Neural-network predictions:

[ML-r²SCAN+rVV10] Na14H10N4O6In (P-1): predicted hydrostatic deformation potential of the gap (dE_g/dlnV) = -2.48 eV
[ML-DFT-r2SCAN] NbWAlSi (P4/nmm): interband ε2 at 3 eV = 21.2
[ML-DFT-r2SCAN] CaMnIrSi2 (I-4m2): elastic stiffness C11 = 213 GPa
[ML-r²SCAN+rVV10 shifted to the HSE06 gap] C6H6N9Na3O3 (P-62c): direct absorption coefficient at 589 nm = 0.0 per μm
[ML-DFT-HSE06] SrBaV2O7 (Pnma): optical birefringence = 0.052
[ML-r²SCAN+rVV10] Li4Ag2SbAs (P2/m): lattice vibrational free energy at 1000 K = -397 meV atom⁻¹
[ML-DFT-r2SCAN] Ca6Hf3Zr11Cu2As14 (P2/m): bulk modulus −V(∂P/∂V) = 93 GPa
[ML-DFT-r2SCAN] Ta3Nb8Ga (P3m1): elastic stiffness C11 = 239 GPa